Neural-network predictions (not calculations)

ML-r2SCAN meta-GGA predicts that amorphous Al75B13Sr12 oxynitride with 37% N (remark: a learned potential made the glass) has a dielectric constant κ (static) of 9.3.
ML-DFT-LDA predicts that a (100)-oriented PbPt₃CaBa₁₂ surface in P4̄m2, No. 115 has a work function φ of 2.50 eV.
ML-r2SCAN+rVV10 predicts that the AgH bilayer (remark: this method failed a lab check) has an ideal work of separation of 0.421 J m⁻².
ML-r2SCAN meta-GGA predicts that a (001)-oriented SrZnF₄H₂ surface in P2/m, No. 10 has a valence band maximum below the vacuum level of 7.03 eV.